1. Zn2YCa2Sr (Imma, no. 74): ML-r2SCAN meta-GGA states at the Fermi level 0.81 per eV per atom
2. CoY2BaTe5 (I4/mcm, no. 140), temp. 300 K: ML-r2SCAN meta-GGA lattice thermal conductivity in 100 nm grains 0.61 W/(m K)
3. ScCuOS (R-3m, no. 166): ML-r2SCAN meta-GGA vibrational free energy (298 K) 11 meV/atom
4. Zn2Al3Nb3Ti4 (Cmcm, no. 63): ML-r2SCAN meta-GGA (remark: probably metallic, and in good metals electrons carry most of the heat) minimum lattice thermal conductivity 1.12 W/(m K)
5. InGaP2S8 (P222, no. 16): ML-r2SCAN meta-GGA r2SCAN gap without the coupling 2.72 eV
6. CdAl2Te3Se (P1): ML-r2SCAN+rVV10 and r2SCAN size of hydrostatic d 0.46 pC/N
7. Ba2CoAs2O8 (P63/mmc, no. 194): ML-r2SCAN+U shifted to the HSE06 gap onset of direct absorption at 1 per μm 5.05 eV
8. Mo2La2S7 (I41/a, no. 88): ML-r2SCAN+U isochoric specific heat at 298 K 0.361 J/(g K)
9. BaGaPt5 (P4/mmm, no. 123): ML-r2SCAN meta-GGA elastic constant (C11) 197 GPa
10. CH4NaO7P2Sm (P21/c): ML-r2SCAN+rVV10 minimum lattice thermal conductivity 1.31 W/(m K)
11. NbLuBa2O6 (P21/c, no. 14): ML-r2SCAN shifted to the HSE06 gap refractive index at long wavelengths 2.07
12. Zr2Sc2O7 (Fd-3m, no. 227), neutral Sc vacancy, scandium chemical potential at its upper limit: ML-r2SCAN meta-GGA change of net moment 1.06 μB
13. C17H10ClN3O2 (P-1, no. 2): ML-r2SCAN meta-GGA r2SCAN gap without the coupling 2.45 eV
14. TiScIr (P4/nmm): ML-r2SCAN meta-GGA reflectance (dip in reflectance) 42.1 %
15. In4Tl7Y4RbSe16 (P2/m, no. 10): ML-r2SCAN + SOC valence spin splitting coefficient α 0.0000 eV Å
16. Ni4Mg2Ba3 (C2/m, no. 12): ML-r2SCAN+rVV10 mean sound speed 1.80 km/s